Output of a DFT surrogate for materials that may not exist (not simulated directly):

hexagonal ZnO(101̄0) with an orthorhombic K₂S₃(010) overlayer
functional: ML-r2SCAN+rVV10 with HSE06 band edges
valence band lineup (K₂S₃ measured from ZnO): 1.08 eV

tetragonal CuInS₂(101) with a cubic antiperovskite Ca₃PN(110) overlayer
functional: ML-r2SCAN+rVV10 with HSE06 band edges
valence band lineup (Ca₃PN measured from CuInS₂): 0.79 eV

rhombohedral RbHoSe₂(101̄4) with a trigonal CaMg₂Bi₂(101̄1) overlayer
functional: ML-r2SCAN+rVV10 with HSE06 band edges
remark: 4f levels left out
valence band lineup (CaMg₂Bi₂ measured from RbHoSe₂): 2.13 eV

delafossite CuCrO₂(11̄02) with a cubic CrN(100) overlayer
functional: ML-r2SCAN+rVV10 with HSE06 band edges
valence band lineup (CrN measured from CuCrO₂): 0.59 eV

tetragonal SrHCl(001) with a tetragonal Ba₂ZrO₄(001) overlayer
functional: ML-r2SCAN+rVV10 with HSE06 band edges
valence band lineup (Ba₂ZrO₄ measured from SrHCl): 2.07 eV

orthorhombic Sn₂S₃(101) with a Ruddlesden-Popper Ca₃Ti₂O₇(100) overlayer
functional: ML-r2SCAN+rVV10 with HSE06 band edges
valence band lineup (Ca₃Ti₂O₇ measured from Sn₂S₃): -1.47 eV

hexagonal WSe₂(0001) with a tetragonal PbTiO₃(210) overlayer
functional: ML-r2SCAN+rVV10 with HSE06 band edges
valence band lineup (PbTiO₃ measured from WSe₂): -0.56 eV

R-3m B(10-11) on I4/mmm Ca4Bi2O(001)
functional: ML-r2SCAN+rVV10 with HSE06 band edges
valence band lineup (B measured from Ca₄Bi₂O): -0.18 eV

cubic CsCl(110) with a cubic La₂O₃(110) overlayer
functional: ML-r2SCAN+rVV10 with HSE06 band edges
valence band lineup (La₂O₃ measured from CsCl): 1.23 eV

orthorhombic Sb₂Se₃(101) with an anti-PbCl2-type Cs₂S(100) overlayer
functional: ML-r2SCAN+rVV10 with HSE06 band edges
valence band lineup (Cs₂S measured from Sb₂Se₃): 0.83 eV

rhombohedral KNdS₂(101̄4) with a tetragonal Bi₂O₂Se(101) overlayer
functional: ML-r2SCAN+rVV10 with HSE06 band edges
remark: 4f levels left out
valence band lineup (Bi₂O₂Se measured from KNdS₂): 0.33 eV

tetragonal CdSnP₂(110) with a monoclinic Sr₂B₂O₅(101) overlayer, fit 2
functional: ML-r2SCAN+rVV10 with HSE06 band edges
valence band lineup (Sr₂B₂O₅ measured from CdSnP₂): -2.61 eV

Pbca ZnAs(100) on Fm-3m Na2O(110)
functional: ML-r2SCAN+rVV10 with HSE06 band edges
valence band lineup (ZnAs measured from Na₂O): 2.54 eV

cubic PbS(100) with a trigonal MgI₂(0001) overlayer, fit 2
functional: ML-r2SCAN+rVV10 with HSE06 band edges
valence band lineup (MgI₂ measured from PbS): -2.42 eV

orthorhombic BaTiO₃(100) with a tetragonal BaTe₂(112) overlayer, fit 4
functional: ML-r2SCAN+rVV10 with HSE06 band edges
valence band lineup (BaTe₂ measured from BaTiO₃): 3.47 eV

MoSi2-type OsAl₂(001) with a hexagonal CdS(112̄0) overlayer
functional: ML-r2SCAN+rVV10 with HSE06 band edges
valence band lineup (CdS measured from OsAl₂): -1.37 eV